Machine-learning estimates, not calculations

C15 ScNi2 (110) on cation-ordered rock-salt Li3NbO4 (110) by ML-estimated r2SCAN+rVV10 (remark: this method failed a lab check: work of separation) => work of separation W_sep 1.7 J/m2
C15 PrMg2 (100) on hexagonal Ru (10-10) by ML-estimated r2SCAN+rVV10 => work of separation W_sep 3.8 J/m2
bcc V (110) on tetragonal Sr4P2O (101) by ML-estimated r2SCAN+rVV10 (remark: this method failed a lab check: work of separation) => work of separation W_sep 1.68 J/m2
cubic Sr3SnO (110) on fcc Cu (110) by ML-estimated r2SCAN+rVV10 => work of separation W_sep 1.39 J/m2
Ama2 Sr2SnS4(010) on Amm2 KNbO3(010) by ML-estimated r2SCAN+rVV10 => work of separation W_sep 0.98 J/m2
tetragonal CoGa3 (111) on hexagonal Pt2B (0001) by ML-estimated r2SCAN+rVV10 => work of separation W_sep 3.19 J/m2
Pm-3m PrB6(111) on Fd-3m Mg2GeO4(111) by ML-estimated r2SCAN+rVV10 (remark: this method failed a lab check: work of separation) => work of separation W_sep 2.03 J/m2
cubic HfN (100) on hexagonal Ta2GaC (0001) by ML-estimated r2SCAN+rVV10 => work of separation W_sep 3.07 J/m2
β′-NbRu (101) on fergusonite NdNbO4 (010) by ML-estimated r2SCAN+rVV10 (remark: this method failed a lab check: work of separation) => work of separation W_sep 1.9 J/m2
P42/mnm TaO2(110) on Pnma Sr3SiO(010) by ML-estimated r2SCAN+rVV10 (remark: this method failed a lab check: work of separation) => work of separation W_sep 2.12 J/m2
I41md NbAs(001) on I-42d CuBSe2(110) by ML-estimated r2SCAN+rVV10 (remark: this method failed a lab check: work of separation) => work of separation W_sep 2.52 J/m2
P63/mmc WS2(0001) on R-3 ScCl3(0001) by ML-estimated r2SCAN+rVV10 => work of separation W_sep 0.21 J/m2
Sr-ended SrZrO3 (010)–Sr (111) interface by ML-estimated r2SCAN+rVV10 (remark: this method failed a lab check: a work of adhesion's change between two substrates) => work of separation W_sep 0.68 J/m2
PbO (001)–Ca (001) interface by ML-estimated r2SCAN+rVV10 (remark: this method failed a lab check: a work of adhesion's change between two substrates) => work of separation W_sep 0.46 J/m2
wurtzite-derived Zn2PN3 (100) on fluorite CaF2 (110) by ML-estimated r2SCAN+rVV10 => work of separation W_sep 0.84 J/m2
orthorhombic NiSi (011) on cubic TmAu (110) by ML-estimated r2SCAN+rVV10 => work of separation W_sep 2.86 J/m2
fcc Pt (111) on fcc Th (111) by ML-estimated r2SCAN+rVV10 => work of separation W_sep 5.01 J/m2
cubic TiN (100) on hexagonal HfB2 (10-11) by ML-estimated r2SCAN+rVV10 => work of separation W_sep 2 J/m2
α-MoGe2 (001) on tetragonal AgAuF4 (110) by ML-estimated r2SCAN+rVV10 (remark: this method failed a lab check: work of separation) => work of separation W_sep 2.31 J/m2
hexagonal TaB2 (10-11) on cubic BaZrO3 (100) by ML-estimated r2SCAN+rVV10 (remark: this method failed a lab check: work of separation) => work of separation W_sep 1.43 J/m2
cubic Pd3Sn (100) on tetragonal ZrO2 (001) by ML-estimated r2SCAN+rVV10 (remark: this method failed a lab check: work of separation) => work of separation W_sep 1.26 J/m2
rhombohedral B13C2 (01-12) on fcc Ag (100) by ML-estimated r2SCAN+rVV10 => work of separation W_sep 2.26 J/m2
P6222 TaGe2(10-11) on P6/mmm LaGa2(0001) by ML-estimated r2SCAN+rVV10 => work of separation W_sep 2.79 J/m2
I4/mmm NbGa3(101) on I-4 InPS4(100) by ML-estimated r2SCAN+rVV10 (remark: this method failed a lab check: work of separation) => work of separation W_sep 1.47 J/m2